Rough figures, taken from calculations and perturbed at random

formula  symmetry  system  functional  remark  result
4H-SiC  -  Mg substituting for Si and As at a site normally held by Si on neighbouring sites  approximate HSE06  -  (0/-1) level measured from the valence band maximum 0.51 eV
In0.5Ga0.5As, with In and Ga in alternate (001) planes (the real alloy is mostly random)  -  nearest-neighbour pair of interstitial H and Te occupying one As site  approximate HSE06  the host may rearrange around Te_As–H_i(0)  binding energy with the Fermi level at mid-gap -0.42 eV
garnet Y3Al5O12  -  -1 state of the Au interstitial  approximate HSE06  r2SCAN's barrier changed by +0.37 eV from the smaller supercell to the larger, so it may not be converged in the cell's size; In r2SCAN a form with the displaced host atom further from the guest, or the host further rearranged, lies up to 0.9 eV below the lowest compact form  long-range migration barrier (in all three dimensions) 0.81 eV
rutile SnO2  -  V_O-V_Sn pair  approximate HSE06  v_O–v_Sn(+2) can rearrange into a lower defect; the host may rearrange around v_O–v_Sn(+2); a lower state of v_O–v_Sn(+2) may be missing; the host may rearrange around v_O–v_Sn(+1); v_O–v_Sn can rearrange into a lower defect  ε(+2/+1) above the valence band maximum 1.07 eV
monoclinic HfO2  -  nearest-neighbor pair of zirconium in place of one hafnium atom and sulfur on the oxygen site  approximate HSE06  -  transition level below conduction band (+2/0) 3.33 eV
InGaZnO4  P2/m  Ga on Zn's site next to Zn on Ga's site, an ordered alloy  approximate HSE06  -  complex binding energy for total charge +1 -0.17 eV
α-Al2O3  R-3c  oxygen vacancy  approximate HSE06  -  0/-2 level, VBM-referenced 7.96 eV
HfZrO4  Pc  substitutional Sc on the Hf sublattice paired with substitutional Ti on the Hf sublattice, an ordered alloy  approximate HSE06  -  binding energy (Fermi level at the conduction band's bottom) -0.32 eV
MgO  Fm-3m  complex of Ti substituting for Mg and the Mg monovacancy at nearest-neighbour separation  approximate HSE06  -  binding energy (positive if they attract) (between neutral defects) 8.25 eV
silicon  -  C_Si-Na_i complex  approximate HSE06  the host may rearrange around C_Si–Na_i(0)  binding energy (positive if they attract) (between neutral defects) -0.19 eV
SiGe, ordered as zinc blende (the real alloy is random)  -  1NN complex of a vacant Si site with the H_i defect  approximate HSE06  -  binding energy (positive if they attract) (v_Si(-1) + H_i(+1) → v_Si–H_i(0)) 1.91 eV
alpha-quartz SiO2  -  substitutional Hf on the Si site as a nearest neighbour of Cu at an interstitial site  approximate HSE06  -  binding energy for E_F pinned at mid-gap 0.19 eV
ZnTe  F-43m  Zr atom at an interstitial site with charge +1, zinc-blende, unpaired electrons: 3  approximate r2SCAN  The search reached its limit of time before it had tried every likely hop, so a lower path is likelier than usual; If the spin changes on the way, to 1 unpaired electrons, the barrier in r2SCAN could be as low as 1.38 eV  migration barrier (in all three dimensions) 1.87 eV
wurtzite ZnO  P63mc  In at a site normally held by Zn adjacent to In substituting for Zn  approximate HSE06  -  binding energy (Fermi level at the conduction band's bottom) -0.28 eV
HfSiO4  I41/amd  La_Hf-Si_Hf complex  approximate HSE06  the host may rearrange around Si_Hf(+2)  binding energy evaluated at the valence band's top 0.61 eV
NiSi2  Fm-3m  Cu(Ni) diffusing via V(Ni), fluorite-type  approximate r2SCAN  In r2SCAN the search met a form with two or more host atoms on other elements' sites, 2.9 eV under the path's top  hopping barrier for long-range diffusion (in all three dimensions) 3.64 eV
cubic Y2O3  Ia-3  Si on Y's site next to a vacancy of O  approximate HSE06  -  binding energy at E_F = the host's own trapped hole's level 0.31 eV
2H-MoS2  -  F_S-P_S complex  approximate HSE06  -  equilibrium binding energy at mid-gap 0.22 eV
LaAlO3  R-3c  interstitial Fe diffusion, rhombohedral, charge +3, unpaired electrons: 3  approximate HSE06  -  migration energy (along [1 2 -1]) 1.77 eV
β-Si3N4  -  single C atom replacing N next to a single Ge atom replacing Si  approximate HSE06  -  complex binding energy, C_N(-1) + Ge_Si(0) → C_N–Ge_Si(-1) 0.06 eV
zinc-blende GaAs  -  Si occupying one Ga site adjacent to Te occupying one As site  approximate HSE06  -  fixed-charge binding energy (q = +2) -0.79 eV
monoclinic ZrO2  -  Nb_Zr-V_O complex  approximate HSE06  -  -2/-3 thermodynamic level (from VBM) 5.18 eV
wurtzite GaN  P63mc  1NN complex of the F_N substitutional defect with an empty Ga lattice site  approximate HSE06  -  ε(+1/0) referenced to the valence band edge 1.62 eV
La2O3  P-3m1  Al migration by the vacancy mechanism, hexagonal, on La's site, paired with a vacancy of La, charge -3  approximate r2SCAN  The lowest form's or the saddle's largest moves, in the smaller cell and then in HSE06, add up to over 0.8 Å, so HSE06's value is less sure  diffusion barrier (within the (0 0 1) plane) 1.72 eV
Cu2O  Pn-3m  arsenic migration by the interstitial mechanism, cuprite, charge -1  approximate HSE06  The lowest form's or the saddle's largest moves, in the smaller cell and then in HSE06, add up to over 0.8 Å, so HSE06's value is less sure  migration barrier (in all three dimensions) 0.48 eV
2H-WSe2  P63/mmc  Re substituting for W next to the Se vacancy  approximate HSE06  the donor level of Re_W is probably too deep  pair binding energy (Re_W(+1) + v_Se(0) → Re_W–v_Se(+1)) 0.22 eV
cubic InP  F-43m  nearest-neighbor pair of a phosphorus vacancy and a vacant indium site  approximate HSE06  -  thermodynamic charge transition level (+1/0) from the valence band 0.5 eV
alpha-quartz GeO2  P3121  Si on the Ge sublattice next to Hf occupying one Ge site  approximate HSE06  -  binding energy (positive if they attract) (Hf_Ge(+1) + Si_Ge(0) → Hf_Ge–Si_Ge(+1)) -0.29 eV
monoclinic Ga2O3  -  S occupying one O site adjacent to the Mg-on-Ga substitution  approximate HSE06  -  +3/+1 ionization level above the VBM 1.83 eV
germanium  -  interstitial O and one H atom in an interstitial position on neighbouring sites  approximate HSE06  -  binding energy, neutral complex from neutral partners 1.11 eV
zinc-blende GaSb  -  Be interstitial, q = +2  approximate r2SCAN  r2SCAN's barrier changed by +0.40 eV from the smaller supercell to the larger, so it may not be converged in the cell's size  migration barrier (in all three dimensions) 0.23 eV
cubic In2O3  -  complex of fluorine on the oxygen site and the indium vacancy  approximate HSE06  -  binding energy for all-neutral constituents 1.27 eV